Rb5AsS4F2 (space group Amm2) by ML-DD-r2SCANH with spin-orbit coupling → estimated electronic band gap 5.10 eV
YTm2MgCrS7 (space group P-1) by ML-r2SCAN+rVV10 → direction-averaged phonon thermal conductivity of the isotopically pure crystal at 300 K from the Boltzmann transport equation with r2SCAN 3.04 W/mK
crystalline MoNi on amorphous HfO2 by ML-r2SCAN (remark: a learned potential made the glass; this method failed a lab check) → effective work function 4.24 eV
La<sub>5</sub>As<sub>4</sub>Pd (space group Immm, No. 71), (141) facet by ML-r2SCAN+rVV10 → E<sub>surf</sub> 0.90 J/m²
delafossite PtCoO<sub>2</sub>(01-12)/cubic Ca<sub>3</sub>SnO(110) Schottky contact by ML-r2SCAN+rVV10 with HSE06 band edges (remark: this method failed a lab check) → n-SBH 0.76 eV
rhombohedral AgScO<sub>2</sub>(01-12) on top of hexagonal Sc<sub>2</sub>O<sub>2</sub>S(0001) by ML-r2SCAN+rVV10 (remark: this method failed a lab check) → interfacial work of separation 1.07 J/m²
K<sub>4</sub>Cl (space group R-3m, No. 166), (0001) facet by ML-r2SCAN → work function Φ 2.49 eV
YScO3/PbHf0.25Ge0.75O3 on PbSnO3(001) by an ML model of a dielectric-dependent hybrid + SOC (remark: this method failed a lab check) → conduction band offset (PbHf<sub>0.25</sub>Ge<sub>0.75</sub>O<sub>3</sub> relative to YScO<sub>3</sub>) -2.67 eV